These calculated values have been blurred a little, so none is exact

approximate HSE06 predicts that the (Ti_Hf + C_O) complex in monoclinic hafnium oxide has a binding energy for C_O⁺⁴ + Ti_Hf⁰ -> (C_O-Ti_Hf)⁺⁴ (energy cost of separating the pair) of 0.78 eV.